At the ML-r2SCAN level, a neutral Hf vacancy (V_Hf) in Hf4Pd3CuSb4 [P-43m] (hafnium-rich environment) shows a formation energy of 0.74 eV.
At the ML-r2SCAN level, a neutral O vacancy in La6In2O [Fm-3m] (O-rich) shows a formation energy of 6.33 eV.
At the ML-r2SCAN level, a neutral Pd vacancy (V_Pd) in ZrPd3B4 [I4/m] (palladium-rich environment) shows a formation energy of 1.86 eV.
At the ML-r2SCAN level, a neutral Lu vacancy (V_Lu) in Lu2MoO6 [P2/c] (lutetium-rich environment) shows a formation energy of 13.07 eV.
At the ML-r2SCAN+rVV10 level, a neutral S vacancy (V_S) in Ag2SiTe2S [Cc] (sulfur-rich environment) shows a formation energy of 2.00 eV.
According to ML-r2SCAN+rVV10, a neutral Cu vacancy (V_Cu) in CuZr4Te8 [F-43m] (copper-rich environment) has a formation energy of 0.31 eV.
At the ML-r2SCAN level, a neutral C vacancy (V_C) in La3AuC [Pm-3m] (carbon-rich environment) shows a formation energy of 0.35 eV.
At the ML-r2SCAN level, a neutral Ti vacancy (V_Ti) in SrRhTi2 [Cmcm] (titanium-rich environment) shows a formation energy of 1.94 eV.
At the ML-r2SCAN level, a neutral Nb vacancy (V_Nb) in Ca4Nb2Se9 [P63/m] (niobium-rich environment) shows a formation energy of 5.04 eV.
According to ML-r2SCAN+rVV10, a neutral Ag vacancy (V_Ag) in AgScTe2 [P3m1] (silver-rich environment) has a formation energy of -0.02 eV.
At the ML-r2SCAN level, a neutral B vacancy in LiSc6Ga6BRu3 [P-62m] (B-rich) shows a formation energy of 1.14 eV.
At the ML-r2SCAN level, a neutral Mg vacancy (V_Mg) in LiMgSi2 [Fm-3m] (magnesium-rich environment) shows a formation energy of 0.30 eV.